HfB2O5 (space group P21/c)
functional: ML-DFT-HSE06
ε_inf: 3.60

tetragonal Fe2 Ge1 S4 Zn1 (space group I-4), Zn-site vacancy, growth conditions giving the lowest defect formation energy
functional: ML-r2SCAN with HSE06 band edges
remark: further charges may be stable
defect formation energy with E_F halfway between the VBM and CBM: 0.20 eV

LiTi16V15Ni7N25 (space group P1)
functional: ML-DFT-r2SCAN
estimated electronic band gap: 0.00 eV

amorphous Ta2O5-Al2O3-HfO2-SiO2 (34.1 mol% HfO2, 20.2 mol% Al2O3 and 10.9 mol% SiO2, balance Ta2O5)
functional: ML-r2SCAN+rVV10
remark: a learned potential made the glass
elastic modulus: 108 GPa

Ta4WC4N (space group P63/mmc)
functional: ML-DFT-r2SCAN
E_form: -0.69 eV/atom

tetragonal Co3 Ru1 Ta2 (space group P4/mmm), (103)-oriented surface
functional: ML-DFT-r2SCAN
specific surface energy: 2.64 J m⁻²

orthorhombic As1 Bi1 Ca2 O6 (space group Cmc2_1)
functional: ML-HSE06, on the structure from r2SCAN
ε_∞ (HSE06): 3.40

monoclinic H14 Mn2 Nb2 O10 P2 Si6 (space group P2_1/c)
functional: ML-r2SCAN+rVV10
effective mass of electrons: 7.8 mₑ

amorphous B61Hf21Mg18 oxide
functional: ML-r2SCAN+rVV10
remark: a learned potential made the glass
elastic modulus: 80 GPa

hexagonal C (carbon) (space group P6_3/mmc), dilute substitutional Te atom
functional: ML-r2SCAN+rVV10
solution energy E_sol (elemental solute reference): 5.02 eV

cubic Ir1 Mg1 Nb1 Ru1 (space group F-43m)
functional: ML-DFT-r2SCAN
E_form: -0.57 eV/atom

orthorhombic Ce1 N4 Zr2 (space group Pnma), N-site S, growth conditions giving the lowest defect formation energy
functional: ML-r2SCAN with HSE06 band edges
remark: further charges may be stable
defect formation energy with E_F halfway between the VBM and CBM: 1.35 eV